Within ML-r²SCAN, ZnNb2 (space group I4/mmm) is found to have a longitudinal sound velocity of 5.1 km/s.

Mg3Sc2TiAl4 (space group P63mc) was studied in ML-r²SCAN, where its longitudinal sound velocity equals 7.1 km/s.